A fitted model's guesses:

ML-r2SCAN+rVV10 run on RbTaV2O8 (P2/c) finished: bulk modulus B = 44.6 GPa
ML-r2SCAN meta-GGA run on amorphous Co69Hf6B25 alloy (at.%) (remark: a learned potential made the glass) finished: formation energy relative to the pure elements = -0.06 eV/atom
ML-HSE06+D3 run on ordered ZnTe0.75Se0.25 (P1) finished: estimated bandgap energy = 2.19 eV
ML-r2SCAN+rVV10 run on LiZr12Te16 (Cm) finished: shear modulus = 37.7 GPa
ML-r2SCAN meta-GGA run on Pt3Ba–ZrO2 interface (remark: a learned potential made the glass; this method failed a lab check) finished: EWF = 3.87 eV
ML-r2SCAN meta-GGA run on Co4Si (P-6m2) finished: estimated bandgap energy = 0.00 eV
ML-r2SCAN meta-GGA run on Zn8Ge18O41(BO3)2 (P1) (remark: without LO-TO splitting) finished: highest optical phonon frequency at Γ = 1193 cm-1
ML-r2SCAN meta-GGA run on LaPd6In (P4/mmm), (201) surface finished: specific surface energy = 1.26 J m-2
ML-r2SCAN+rVV10 run on a-(ZrO2)0.559(Ta2O5)0.242(SiO2)0.199 (remark: a learned potential made the glass) finished: modulus of elasticity in tension = 102 GPa
ML-r2SCAN meta-GGA run on MgW2O6 (Pmn21), temperature: 300 finished: isotropic average of the lattice thermal conductivity tensor at 300 K without isotopic disorder (phonon Boltzmann equation, r2SCAN meta-GGA) = 7.8 W/m·K
ML-r2SCAN meta-GGA run on In in Cu at 900 K finished: Gibbs energy of GB segregation = -0.54 eV
ML-HSE06 hybrid DFT run on K3Pb5ThF17 (Pm) finished: estimated bandgap energy = 5.66 eV
ML-HSE06 with spin-orbit coupling run on ordered ZnS0.25Se0.75 (I-42m) finished: estimated bandgap energy = 2.52 eV
ML-r2SCAN meta-GGA run on MgSn2 (I4/mcm) finished: direction-averaged coefficient of linear thermal expansion (CLTE) at 300 K = 23.7 ppm/°C
ML-r2SCAN meta-GGA run on PrInO3 (Pnma), temp. 300 K finished: isotopically pure lattice thermal conductivity = 3.8 W/m·K
ML-r2SCAN with HSE06 band edges run on NbON (C2/m), W_Nb defect (remark: further charges may be stable) finished: E(+/0) - E_VBM = 2.71 eV
ML-HSE06 + spin-orbit coupling run on In0.3125Ga0.6875As0.1875Sb0.8125/CdTe0.375S0.625 heterostructure (substrate: GaSb(001)) (remark: this method failed a lab check) finished: CBO (CdS0.625Te0.375 − In0.3125Ga0.6875As0.1875Sb0.8125) = -0.11 eV
ML-r2SCAN with HSE06 band edges run on Nb2Pd3Se8 (Pbam), Ti_Nb defect, optimal growth conditions for forming the defect (remark: further charges may be stable) finished: energy of defect formation with the Fermi level at the gap centre = 0.39 eV
ML-r2SCAN+rVV10 run on K5Li10Al15As5P9N6 (Cm), temp. 300 K finished: isotopically pure lattice thermal conductivity = 5.0 W/m·K
ML-r2SCAN meta-GGA run on Ca2SbGa2 (C2/m) finished: shear modulus = 27.4 GPa
ML-HSE06 hybrid DFT run on Na2TiCl4(100) (Pbam), from the bulk band edges finished: E_vac − E_VBM = 5.03 eV
ML-r2SCAN, quasi-harmonic to first order run on Ba7Y5Ta2In3O14 (P4/mmm) finished: r2SCAN-calculated average linear thermal expansivity at T = 300 K = 9.7 ppm/°C
ML-r2SCAN meta-GGA run on AlGaSOF2(-111) (P-1), from the bulk band edges finished: E_vac − E_VBM = 7.48 eV
ML-r2SCAN meta-GGA run on LuHfTaN4(10-2) (P21) finished: E_vac − E_VBM = 4.45 eV